Surrogate-model predictions

formula; functional; interface separation energy [J/m2]
Fm-3m Cu(111) on P21/m TaS3(10-2); ML-r2SCAN+rVV10; 0.98
tetragonal Y2BiO2(001) on top of cubic LaZn(111); ML-r2SCAN+rVV10; 2.08